# Predictions of a model fitted to DFT for real and hypothetical materials (not simulated directly)

PdTe/6H-SiC (0001) contact / ML-r²SCAN with HSE06 band edges (remark: this method failed a lab check) / n-type barrier height: 1.0 eV
W5Si3/ZnSe (001) contact / ML-r²SCAN with HSE06 band edges (remark: this method failed a lab check) / n-type barrier height: 1.2 eV
PtTe on ZnO(000-1) / ML-r²SCAN with HSE06 band edges (remark: this method failed a lab check) / n-type barrier height: 1.6 eV
LaH2 on InAlP2(001) / ML-r²SCAN with HSE06 band edges (remark: this method failed a lab check) / n-type barrier height: 0.7 eV
PdSn/GaN (10-10) contact / ML-r²SCAN with HSE06 band edges (remark: this method failed a lab check) / n-type barrier height: 1.3 eV
Ti3Sb/AlGaAs2 (110) contact / ML-r²SCAN with HSE06 band edges (remark: this method failed a lab check) / n-type barrier height: 0.8 eV
TaNi2Ga/c-BN (110) contact / ML-r²SCAN with HSE06 band edges (remark: this method failed a lab check) / n-type barrier height: 3.0 eV
W2B/GaAs (100) contact / ML-r²SCAN with HSE06 band edges (remark: this method failed a lab check) / n-type barrier height: 0.6 eV
LaPd5 on 3C-SiC(110) / ML-r²SCAN with HSE06 band edges (remark: this method failed a lab check) / n-type barrier height: 0.6 eV
Mo2N on Ge(110) / ML-r²SCAN with HSE06 band edges (remark: this method failed a lab check) / n-type barrier height: 0.6 eV
LaRh2/ZnO (000-1) contact / ML-r²SCAN with HSE06 band edges (remark: this method failed a lab check) / n-type barrier height: -0.1 eV
PtGe2/c-BN (001) contact / ML-r²SCAN with HSE06 band edges (remark: this method failed a lab check) / n-type barrier height: 3.2 eV
Ti2Pd/BP (110) contact / ML-r²SCAN with HSE06 band edges (remark: this method failed a lab check) / n-type barrier height: 1.1 eV
Mo3Si/GaN (0001) contact / ML-r²SCAN with HSE06 band edges (remark: this method failed a lab check) / n-type barrier height: 0.9 eV
Ti2Pd/diamond (111) contact / ML-r²SCAN with HSE06 band edges (remark: this method failed a lab check) / n-type barrier height: 3.9 eV
ZrIr3 on Si(111), with segregated In / ML-r²SCAN with HSE06 band edges (remark: this method failed a lab check) / n-type barrier height: 0.6 eV